Values estimated by a neural network for known or invented materials (not simulated directly).

ErPt2–diamond(001) interface / ML-r2SCAN with HSE06 band edges (remark: this method failed a lab check; 4f levels left out) / φBn 4.28 eV
Au2Bi–ZnO(10-10) interface / ML-r2SCAN with HSE06 band edges (remark: this method failed a lab check) / φBn 0.05 eV
Ho–6H-SiC(000-1) interface / ML-r2SCAN with HSE06 band edges (remark: this method failed a lab check; 4f levels left out) / φBn 1.99 eV
NbO–ZnSe(001) interface / ML-r2SCAN with HSE06 band edges (remark: this method failed a lab check) / φBn 1.25 eV